Estimates for ideal, clean interfaces

Calculations on α-Ti3AlC2(0001) with a hexagonal Y5Ge3(0001) overlayer with ML-estimated r2SCAN+rVV10 yield a work of separation of 3.23 J/m².

Calculations on Cmcm CaAg(010) on I4/mmm MoSi2(110) with ML-estimated r2SCAN+rVV10 yield a work of separation of 2.02 J/m².

With ML-estimated r2SCAN+rVV10, we obtain for orthorhombic Mo2C(010) with a hexagonal Cd(10-10) overlayer a work of separation of 2.42 J/m².

Calculations on tetragonal BaHfN2(001) with a hexagonal WC(10-10) overlayer with ML-estimated r2SCAN+rVV10 (remark: this method failed a lab check: work of separation) yield a work of separation of 1.3 J/m².

With ML-estimated r2SCAN+rVV10, we obtain for L21 Co2FeAl(100) with an orthorhombic Y3Ge5(001) overlayer a work of separation of 4.57 J/m².

With ML-estimated r2SCAN+rVV10, we obtain for cubic K2PtCl6(100) with a tetragonal TaTe4(100) overlayer (remark: this method failed a lab check: work of separation) a work of separation of 0.19 J/m².

Calculations on I4/mmm HfH2(101) on I-42m Cu2ZnGeSe4(001) with ML-estimated r2SCAN+rVV10 (remark: this method failed a lab check: work of separation) yield a work of separation of 1.08 J/m².

With ML-estimated r2SCAN+rVV10, we obtain for P21212 Pd7Se4(100) on Cmc21 Zn2PN3(100) (remark: this method failed a lab check: work of separation) a work of separation of 1.48 J/m².

Calculations on tetragonal ZnSiAs2(110) with a PbFCl-type NdOCl(001) overlayer with ML-estimated r2SCAN+rVV10 yield a work of separation of 0.34 J/m².

Calculations on rock-salt LiF(100) with an A-type Nd2O3(0001) overlayer with ML-estimated r2SCAN+rVV10 yield a work of separation of 0.55 J/m².

With ML-estimated r2SCAN+rVV10, we obtain for trigonal AlPO4(0001) with a tetragonal MoO2(101) overlayer (remark: this method failed a lab check: work of separation) a work of separation of 1.7 J/m².

With ML-estimated r2SCAN+rVV10, we obtain for I41/amd WB(001) on P63mc CdS(11-20) (remark: this method failed a lab check: work of separation) a work of separation of 1.07 J/m².

Calculations on orthorhombic KNbO3(100) with a cubic ScS(100) overlayer with ML-estimated r2SCAN+rVV10 (remark: this method failed a lab check: work of separation) yield a work of separation of 0.34 J/m².

Calculations on Pm-3m ZrIr3(111) on P63/mmc Ti(10-10) with ML-estimated r2SCAN+rVV10 yield a work of separation of 5.24 J/m².

With ML-estimated r2SCAN+rVV10, we obtain for Cmmm Ta5B6(010) on Fm-3m NiSi2(111) a work of separation of 3.35 J/m².

Calculations on rhombohedral RhF3(01-12) with a cubic Ir(111) overlayer with ML-estimated r2SCAN+rVV10 (remark: this method failed a lab check: work of separation) yield a work of separation of 1.48 J/m².

With ML-estimated r2SCAN+rVV10, we obtain for cubic RuAl(100) with a cubic Nb3Pt(111) overlayer a work of separation of 5.87 J/m².

With ML-estimated r2SCAN+rVV10, we obtain for P63/mmc Dy(10-10) on Fm-3m YN(100) (remark: this method failed a lab check: work of separation) a work of separation of 1.72 J/m².

Calculations on monoclinic SrGa4O7(100) with an AuCu3-type TmIn3(111) overlayer with ML-estimated r2SCAN+rVV10 (remark: this method failed a lab check: work of separation) yield a work of separation of 1.96 J/m².

With ML-estimated r2SCAN+rVV10, we obtain for cubic InSb(100) with a tetragonal V3B2(100) overlayer (remark: this method failed a lab check: work of separation) a work of separation of 2.54 J/m².

Calculations on orthorhombic BaPdS2(010) with a fluorite-type PrH2(111) overlayer with ML-estimated r2SCAN+rVV10 (remark: this method failed a lab check: work of separation) yield a work of separation of 0.97 J/m².

With ML-estimated r2SCAN+rVV10, we obtain for orthorhombic Ag2SeO4(001) with a hexagonal AlB2(0001) overlayer (remark: this method failed a lab check: work of separation) a work of separation of 4.75 J/m².

With ML-estimated r2SCAN+rVV10, we obtain for hexagonal perovskite Ba5Nb4O15(0001) with an orthorhombic Hf3AlN(001) overlayer (remark: this method failed a lab check: work of separation) a work of separation of 1.39 J/m².

Calculations on rhombohedral KNdTe2(10-11) with a hexagonal Ti(0001) overlayer with ML-estimated r2SCAN+rVV10 (remark: this method failed a lab check: work of separation) yield a work of separation of 1.18 J/m².